Machine-learning estimates for real and hypothetical materials (not first-principles results):

When PtLaGe3 (I4mm) is calculated with ML-r2SCAN, the ΔH_f is -0.80 eV per atom.
When P6_3/mmc Sm(0001) on a Pmmn Cu3Ge(001) substrate is calculated with ML-r²SCAN+rVV10 (remark: this method failed a lab check), the work of separation per unit area is 2.87 J m-2.
We ran ML-r²SCAN+rVV10 with HSE06 band edges on Fd-3m Si(110) grown on R-3m CaCN2(01-12), coincidence cell 2 and found that its hole barrier from Si into CaCN2 is 2.68 eV.
When the interface of Si0.875Sn0.125 with Si0.25Ge0.75, strained to Si0.4375Ge0.5625 (001) is calculated with ML-HSE06 + spin-orbit coupling (remark: this method failed a lab check), the hole barrier from Si0.875Sn0.125 into Si0.25Ge0.75 is -0.28 eV.
We ran ML-r2SCAN on a-Ga40Ge35Te12Se13 (remark: a learned potential made the glass) and found that its static dielectric constant is 19.0.
When the (110) surface of BaSrNb2Bi2S8 (Pbcm) is calculated with ML-r²SCAN+rVV10, the E_vac − E_VBM is 4.23 eV.
When BeZn4Se5 (I-4) is calculated with ML-r²SCAN+rVV10, the predicted energy band gap is 2.35 eV.
When V2Ca15Rb10Cs3O19 (C2/m) is calculated with ML-PBEsol, the ΔH_f is -2.01 eV per atom.